Surrogate-model predictions

Formula  Space group  Case  Theory  Remark  Result
diamond cubic Si  -  complex formed by oxygen in an interstitial position and copper in an interstitial position  estimated HSE06  -  binding energy (positive if they attract) (between neutral defects) 0.24 eV
monoclinic HfO2  P2_1/c  complex formed by hydrogen in an interstitial position and a lithium dopant on a hafnium site  ML-HSE06  -  binding energy (positive if they attract) (Li_Hf(-3) + H_i(+1) → Li_Hf–H_i(-2)) 1.64 eV
hexagonal La2O3  P-3m1  Mo on La's site next to Si on La's site  estimated HSE06  -  binding energy (positive if they attract) (Mo_La(-1) + Si_La(+1) → Mo_La–Si_La(0)) 0.53 eV
α-Al2O3  R-3c  As on O's site next to interstitial Ni  surrogate HSE06  -  binding energy (positive if they attract) (As_O(0) + Ni_i(+1) → As_O–Ni_i(+1)) 1.4 eV
zincite (ZnO)  -  complex formed by a scandium dopant on a zinc site and a silver dopant on a zinc site  surrogate HSE06  shallow levels aren't counted  transition level above valence band (+1/0) 0.72 eV
rutile GeO2  -  boron diffusing interstitially, 1+ charge state  surrogate r²SCAN  -  migration barrier 1.5 eV
tetragonal SnO  -  arsenic diffusing interstitially, 1+ charge state  ML-estimated HSE06  -  migration barrier 0.86 eV
4H-SiC  -  complex formed by an antimony dopant on a carbon site and an oxygen dopant on a carbon site  ML-estimated HSE06  shallow levels aren't counted  transition level above valence band (+3/+1) 1.28 eV
2H-MoS2  -  complex formed by chlorine in an interstitial position and an indium dopant on a molybdenum site  ML-predicted HSE06  shallow levels aren't counted  transition level above valence band (0/-1) 0.09 eV
alpha-quartz SiO2  P3221  interstitial Be next to interstitial Be  ML-estimated HSE06  -  binding energy (positive if they attract) (between neutral defects) 0.59 eV
zinc blende GaP  -  tin diffusing interstitially, 1+ charge state  ML-estimated r²SCAN  -  migration barrier 1.11 eV
cubic diamond (C)  -  complex formed by nitrogen in an interstitial position and phosphorus on a lattice site  ML-estimated HSE06  -  binding energy (positive if they attract) (Fermi level at the conduction band's bottom) 1.56 eV
wurtzite GaN  -  complex formed by a phosphorus dopant on a gallium site and a cadmium dopant on a gallium site  estimated HSE06  -  binding energy (positive if they attract) (Cd_Ga(-1) + P_Ga(+2) → Cd_Ga–P_Ga(+1)) 1.18 eV
c-BN  -  complex formed by hydrogen in an interstitial position and a tin dopant on a boron site  ML-HSE06  shallow levels aren't counted  transition level above valence band (+2/0) 2.75 eV
rutile (TiO2)  -  complex formed by a hafnium dopant on a titanium site and a boron dopant on a titanium site  estimated HSE06  -  binding energy (positive if they attract) (Fermi level at the host's own trapped hole's level) 0.17 eV
monoclinic HfZrO4  Pc  complex formed by cobalt in an interstitial position and a scandium dopant on a hafnium site, ordered alloy  surrogate HSE06  shallow levels aren't counted  transition level above valence band (+1/0) 2.98 eV
wurtzite AlN  P63mc  Ta on Al's site next to interstitial Li  estimated HSE06  shallow levels aren't counted  transition level above valence band (0/-1) 4.79 eV
2H-WSe2  -  complex formed by a nickel dopant on a tungsten site and a hafnium dopant on a tungsten site  ML-estimated HSE06  -  binding energy (positive if they attract) (between neutral defects) 0.24 eV
zinc blende GaAs  F-43m  complex formed by a vacant arsenic site and an arsenic antisite on the gallium site  estimated HSE06  shallow levels aren't counted  transition level above valence band (0/-1) 0.93 eV
zinc-blende InP  F-43m  Sn on In's site next to interstitial Cu  estimated HSE06  -  binding energy (positive if they attract) (Sn_In(+1) + Cu_i(+1) + 2 e⁻ → Sn_In–Cu_i(0)) -0.29 eV
orthorhombic Si2N2O  -  tantalum diffusing interstitially, neutral charge state  ML-r²SCAN  -  migration barrier 0.98 eV
monoclinic ZrO2  P21/c  Mg on Zr's site next to a vacancy of Zr  surrogate HSE06  -  binding energy (positive if they attract) (Mg_Zr(-2) + v_Zr(-2) → Mg_Zr–v_Zr(-4)) 0.16 eV
beta-Ga2O3  C2/m  complex formed by lithium in an interstitial position and a tungsten dopant on a gallium site  surrogate HSE06  shallow levels aren't counted  transition level above valence band (+4/+3) 1.48 eV
YF3  Pnma  Ta migration by the interstitial mechanism, orthorhombic, charge +2  estimated HSE06  -  migration barrier 1.83 eV
zinc blende AlAs  -  vanadium diffusing interstitially, 2+ charge state  ML-estimated HSE06  -  migration barrier 1.72 eV
monoclinic InGaZnO4  P2/m  complex formed by a strontium dopant on an indium site and a scandium dopant on a gallium site, ordered alloy  ML-estimated HSE06  -  binding energy (positive if they attract) (Sc_Ga(0) + Sr_In(0) → Sc_Ga–Sr_In(0)) 0 eV
zinc-blende CdTe  F-43m  Ti on Cd's site next to interstitial Na  estimated HSE06  -  binding energy (positive if they attract) (Ti_Cd(0) + Na_i(+1) → Ti_Cd–Na_i(+1)) 0.16 eV
zircon (ZrSiO4)  -  complex formed by iron in an interstitial position and a chlorine dopant on an oxygen site  estimated HSE06  shallow levels aren't counted  transition level below conduction band (+1/-1) 0.94 eV
diamond-cubic Ge  Fd-3m  complex formed by chromium in an interstitial position and bismuth on a lattice site  ML-estimated HSE06  -  binding energy (positive if they attract) (Bi_Ge(+1) + Cr_i(0) → Bi_Ge–Cr_i(+1)) 0.21 eV
cubic Sc2O3  Ia-3  Cl on O's site next to Ta on Sc's site  estimated HSE06  -  binding energy (positive if they attract) (between neutral defects) 0.86 eV
β-Si3N4  -  complex formed by a magnesium dopant on a silicon site and a silver dopant on a silicon site  ML-estimated HSE06  shallow levels aren't counted  transition level above valence band (-1/-2) 1.51 eV